Crystal	Method	Density ρ [g cm⁻³]
amorphous Mg62Si38 oxynitride with 40% N	an ML model of a learned potential	2.85